Machine-learning estimates, not calculations

[ML-r2SCAN] ZrO2, Ta on the Zr site paired with a Zr vacancy [-3], tetragonal: activation energy for migration = 3.44 eV
[ML-predicted HSE06] wurtzite AlN, 1NN complex of a single H interstitial with substitutional Ag on the Al site: binding energy (positive if they attract) (Ag_Al(-1) + H_i(+1) → Ag_Al–H_i(0)) = 1.52 eV